Estimated by a model fitted to DFT

With estimated HSE, we obtain for La on In's site next to Nb on In's site in bixbyite In2O3 in Ia-3 a binding energy E<sub>b</sub> (Fermi level at the host's own trapped hole's level, positive = bound) of -0.05 eV.

With estimated HSE, we obtain for Lu on Hf's site next to a vacancy of O in HfO2 in Pca21 (remark: shallow levels aren't counted) a (+/0) defect level above the top of the valence band of 3.94 eV.

With surrogate r²SCAN, we obtain for Sn migration by the vacancy mechanism in Si in Fd-3m (diamond-cubic, on Si's site, paired with a vacancy of Si, charge +1) a migration barrier of 1.72 eV.

Calculations on a F–vacancy defect pair (F<sub>i</sub>–V<sub>Zr</sub>) in monoclinic ZrO<sub>2</sub> with ML-estimated HSE yield a binding energy E<sub>b</sub> (E<sub>F</sub> = E<sub>v</sub> + E<sub>g</sub>/2, positive = bound) of 0.29 eV.

With ML-estimated HSE, we obtain for a Mn–La defect pair (Mn<sub>i</sub>–La<sub>B</sub>) in hexagonal BN a binding energy E<sub>b</sub> (La<sub>B</sub><sup>0</sup> + Mn<sub>i</sub><sup>2+</sup> -> (La<sub>B</sub>-Mn<sub>i</sub>)<sup>2+</sup>, positive = bound) of 1.22 eV.

Calculations on a Cl–B defect pair (Cl<sub>O</sub>–B<sub>Ga</sub>) in beta-Ga<sub>2</sub>O<sub>3</sub> in C2/m, monoclinic with ML-estimated HSE yield a binding energy E<sub>b</sub> (B<sub>Ga</sub><sup>0</sup> + Cl<sub>O</sub><sup>+</sup> -> (B<sub>Ga</sub>-Cl<sub>O</sub>)<sup>+</sup>, positive = bound) of 0.84 eV.

Calculations on Fe on Ga's site next to Ge on Zn's site in InGaZnO4 in P2/m (an ordered alloy) with ML-estimated HSE yield a binding energy E<sub>b</sub> (Fe<sub>Ga</sub><sup>-</sup> + Ge<sub>Zn</sub><sup>2+</sup> -> (Fe<sub>Ga</sub>-Ge<sub>Zn</sub>)<sup>+</sup>, positive = bound) of 0.8 eV.

Calculations on a N–B defect pair (N<sub>i</sub>–B<sub>Si</sub>) in zincblende SiC with ML-predicted HSE yield a binding energy E<sub>b</sub> (B<sub>Si</sub><sup>-</sup> + N<sub>i</sub><sup>0</sup> -> (B<sub>Si</sub>-N<sub>i</sub>)<sup>-</sup>, positive = bound) of 1.26 eV.

With ML-estimated HSE, we obtain for a Si–Be defect pair (Si<sub>Hf</sub>–Be<sub>Si</sub>) in HfSiO<sub>4</sub> in I4<sub>1</sub>/amd, tetragonal a binding energy E<sub>b</sub> (neutral defects, positive = bound) of 1.29 eV.

Calculations on S on O's site next to W on Al's site in alpha-Al2O3 in R-3c with estimated HSE (remark: shallow levels aren't counted) yield a (5+/3+) defect level above the top of the valence band of 0.45 eV.

Calculations on a Se–Hf defect pair (Se<sub>O</sub>–Hf<sub>Sc</sub>) in C-type Sc<sub>2</sub>O<sub>3</sub> with ML-HSE yield a binding energy E<sub>b</sub> (Hf<sub>Sc</sub><sup>+</sup> + Se<sub>O</sub><sup>0</sup> -> (Hf<sub>Sc</sub>-Se<sub>O</sub>)<sup>+</sup>, positive = bound) of 0.1 eV.

Calculations on a S–P defect pair (S<sub>Si</sub>–P<sub>Si</sub>) in zincblende Si<sub>0.5</sub>Ge<sub>0.5</sub> (an ordered alloy) with estimated HSE yield a binding energy E<sub>b</sub> (neutral defects, positive = bound) of 0.35 eV.